These calculated values have been blurred a little, so none is exact

Formula  Space group  System  Method  Remark  Result
cubic O3 Y2  No. 206  $\mathrm{F_{i}}$ migration, bixbyite, 1- charge state  approximate r²SCAN  -  E$_m$ (3D) 1.81 eV
GaAs  F-43m  Fe migration by the vacancy mechanism, zinc-blende, on Ga's site, paired with a vacancy of Ga, charge -3, unpaired electrons: 5  approximate r²SCAN  -  E$_m$ (3D) 2.12 eV
Pt  -  migration of the $\mathrm{Al_{Pt}}$–$\mathrm{V_{Pt}}$ pair  approximate r²SCAN  -  E$_m$ (3D) 0.85 eV
trigonal La2 O3  No. 164  migration of the $\mathrm{Si_{La}}$–$\mathrm{V_{La}}$ pair, hexagonal, 2- charge state  approximate r²SCAN  The lowest form's or the saddle's largest moves, in the smaller cell and then in HSE06, add up to over 0.8 Å, so HSE06's value is less sure  migration energy barrier E$_m$ parallel to the (0 0 1) plane 2.71 eV
Al2O3  R-3c  In migration by the interstitial mechanism, corundum, charge +3  approximate r²SCAN  -  E$_m$ (3D) 3.69 eV
cubic B1 N1  No. 216  $\mathrm{S_{i}}$ migration, zinc-blende, neutral charge state  approximate HSE06  -  E$_m$ (3D) 4.91 eV
Mg1 O1  -  $\mathrm{C_{i}}$ migration, neutral charge state, unpaired electrons: 2  approximate r²SCAN  -  E$_m$ (3D) 2.79 eV
orthorhombic Si2 Ti1  No. 70  migration of the $\mathrm{Pd_{Ti}}$–$\mathrm{V_{Ti}}$ pair, C54  approximate r²SCAN  -  E$_m$ (3D) 4.85 eV
ZnS  F-43m  Cu migration by the vacancy mechanism, zinc-blende, on Zn's site, paired with a vacancy of Zn, charge -3  approximate r²SCAN  The guest and the vacancy have formal charges of one sign, so they may repel, and be kept together only by the definition  E$_m$ (3D) 1.27 eV
hexagonal Se2 W1  No. 194  $\mathrm{Al_{i}}$ migration, bulk 2H, 1+ charge state  approximate r²SCAN  -  migration energy barrier E$_m$ parallel to the (0 0 1) plane 1.18 eV
Au  -  $\mathrm{B_{i}}$ migration  approximate r²SCAN  -  E$_m$ (3D) 0.86 eV
orthorhombic Hf1 O2  No. 29  $\mathrm{Cr_{i}}$ migration, polar orthorhombic, 3+ charge state, unpaired electrons: 3  approximate r²SCAN  -  barrier to migration in the [0 0 1] direction 3.18 eV
GaP  F-43m  vanadium migration by the interstitial mechanism, zinc-blende, charge +2, unpaired electrons: 3  approximate HSE06  -  E$_m$ (3D) 1.77 eV
hexagonal Be1 O1  No. 186  migration of the $\mathrm{Li_{Be}}$–$\mathrm{V_{Be}}$ pair, wurtzite, 3- charge state  approximate r²SCAN  The guest and the vacancy have formal charges of one sign, so they may repel, and be kept together only by the definition  migration energy barrier E$_m$ parallel to the (0 0 1) plane 1.76 eV
N1 Ti1  -  migration of the $\mathrm{In_{Ti}}$–$\mathrm{V_{Ti}}$ pair  approximate r²SCAN  -  E$_m$ (3D) 3.74 eV
Y3Al5O12  Ia-3d  Au migration by the interstitial mechanism, garnet, charge +1  approximate r²SCAN  -  E$_m$ (3D) 0.83 eV
Ga1 N1  -  $\mathrm{W_{i}}$ migration, 3+ charge state, unpaired electrons: 1  approximate r²SCAN  -  migration energy barrier E$_m$ parallel to the (0 0 1) plane 1.57 eV
rhombohedral F1 O1 Y1  No. 166  $\mathrm{Ti_{i}}$ migration, rhombohedral, 2+ charge state, unpaired electrons: 2  approximate r²SCAN  1 of the search's elastic bands or relaxations gave no result, which could hide a lower path; r2SCAN's barrier changed by +0.44 eV from the smaller supercell to the larger, so it may not be converged in the cell's size; In r2SCAN the search met a form with two or more host atoms on other elements' sites, 3.8 eV under the path's top  migration energy barrier E$_m$ parallel to the (0 0 1) plane 4.41 eV
tetragonal Ge1 O2  No. 136  $\mathrm{Mo_{i}}$ migration, rutile, 2+ charge state, unpaired electrons: 2  approximate HSE06  -  barrier to migration in the [0 0 1] direction 1.79 eV
Cd1 Te1  -  $\mathrm{O_{i}}$ migration, 2- charge state  approximate HSE06  The lowest form's or the saddle's largest moves, in the smaller cell and then in HSE06, add up to over 0.8 Å, so HSE06's value is less sure  E$_m$ (3D) 1.77 eV
cubic Ta  No. 229  migration of the $\mathrm{Cu_{Ta}}$–$\mathrm{V_{Ta}}$ pair, bcc  approximate r²SCAN  -  E$_m$ (3D) 1 eV
hexagonal S2 W1  No. 194  $\mathrm{In_{i}}$ migration, bulk 2H, 1+ charge state  approximate HSE06  r2SCAN's barrier changed by -0.28 eV from the smaller supercell to the larger, so it may not be converged in the cell's size  migration energy barrier E$_m$ parallel to the (0 0 1) plane 1.16 eV
tetragonal O2 Ti1  No. 136  $\mathrm{La_{i}}$ migration, rutile, 3+ charge state  approximate HSE06  The r2SCAN search in the smaller supercell gave a path whose top lies 0.3 eV above this path's highest saddle in that same cell; r2SCAN's barrier changed by -0.38 eV from the smaller supercell to the larger, so it may not be converged in the cell's size; In r2SCAN a form with the displaced host atom further from the guest, or the host further rearranged, lies up to 0.7 eV below the lowest compact form  E$_m$ (3D) 1.8 eV
Cu  -  migration of the $\mathrm{Pt_{Cu}}$–$\mathrm{V_{Cu}}$ pair  approximate r²SCAN  -  E$_m$ (3D) 1.35 eV